Estimates from a network trained on simulations for materials that may not exist

At the ML-r²SCAN level, crystalline V3Pb on top of amorphous HfSiO4 (remark: a learned potential made the glass) shows an unrelaxed W_sep of 1.2 J m-2.
According to ML-r²SCAN, Ti3Re on amorphous HfO2 (remark: a learned potential made the glass) has an unrelaxed W_sep of 3.8 J m-2.
According to ML-r²SCAN+rVV10, Pnnm RuP2(010) on a R3m GeTe(11-20) substrate, coincidence cell 2 (remark: this method failed a lab check) has a work of separation (WoS) of 1.2 J m-2.
According to ML-r²SCAN, monoclinic Pt3RhPd2 (10-1) [C2/m] has a WF of 5.2 eV.
According to ML-r²SCAN+rVV10, cubic Ho3TlC [Pm-3m] (remark: 4f levels left out) has an estimated bandgap energy of 0.0 eV.
At the ML-r²SCANh level, tetragonal Ho2O2Te [I4/mmm] (remark: 4f levels left out) shows an estimated bandgap energy of 1.8 eV.
At the ML-r²SCAN level, tetragonal La6YFe [P4/mmm] shows a modulus of rigidity (G) of 16 GPa.
At the ML-HSE06 + SOC level, the interface of GaAsP (56.25% P) with GaAsP (93.75% P), coherently strained to (001)-oriented InAs (remark: this method failed a lab check) shows an electron barrier from GaAs0.4375P0.5625 into GaAs0.0625P0.9375 of -0.1 eV.
According to ML-r²SCAN, the interchange of one Pd atom and one Zn atom in orthorhombic ZnPdO3 [Pnma] (charge: 0) has a close anti-site pair energy of 1.4 eV.
At the ML-r²SCAN+rVV10 level, amorphous Ca62Ni38 oxynitride with 41% N (remark: a learned potential made the glass) shows a mass density (ρ) of 3.6 g cm⁻³.
At the ML-HSE06 level, monoclinic BaSrCu2S3 (20-1) [C2/c] (from the bulk band edges) shows an ionisation energy of 4.6 eV.
According to ML-r²SCAN, LaOBr [P4/nmm] has an ion-clamped dielectric constant (r²SCAN) of 4.3.